Read every value below as a machine-learned estimate of what the stated method would give, not as a calculation or measurement. Some random noise has been added.

For the bulk-to-interface transfer energy (dopant energy at the best interface site minus that in the semiconductor) for an extra O atom between lattice sites at the interface of Sb (arsenic type) on SiGe(001) (remark: an idealized interface), the surrogate r2SCAN value is -0.59 eV.
For a single vanadium interstitial at the Ti5Ge3 (Mn5Si3 type)/SiGe(110) interface (remark: an idealized interface), the segregation energy (final minus initial energy as the dopant leaves the semiconductor interior for the best interface site) expected from surrogate r2SCAN is about -1.8 eV.
For a substitutional Be atom at the interface of Si(001) with an overlayer of amorphous Lu0.8Ti0.2O1.6 (remark: an idealized interface; a learned potential made the glass), we find the surrogate r2SCAN best-site segregation energy to be -0.6 eV.
The value we adopt for the surrogate r2SCAN segregation energy (minimum dopant energy over interface sites minus its energy within the semiconductor) of VRh (relaxed from COD 1523175) on Si(001) with Zn on a host lattice site at the interface (remark: an idealized interface) is -2.3 eV.
We consider the V3Si/Ge(001) interface with one Nb atom in an interstitial position (remark: an idealized interface), for which the surrogate r2SCAN segregation energy (dopant energy at the best interface site minus that inside the semiconductor) is -2.82 eV.
According to surrogate r2SCAN, the interface segregation energy (lowest-energy interface site minus semiconductor bulk site) for interstitial Au at the Si(001) face beneath a layer of amorphous Al0.6Si0.4O1.7 (remark: an idealized interface; a learned potential made the glass) equals -0.77 eV.
The surrogate r2SCAN value of the best-site segregation energy for HfMo2 (relaxed from COD 1522747) on Si(001) with interstitial O at the interface (remark: an idealized interface) is -0.26 eV.
Entry for the Al_Si substitutional defect at the junction of Er5Si3 and Si(111) (remark: an idealized interface): surrogate r2SCAN best-site segregation energy (interface minus semiconductor interior) = -1.19 eV.
Evaluating the segregation energy (energy change on moving the dopant from inside the semiconductor to its most stable interface site) for the amorphous Hf0.7Ga0.3O1.85/SiGe3(001) interface with the Mo interstitial (remark: an idealized interface; a learned potential made the glass) with surrogate r2SCAN gives -0.40 eV.
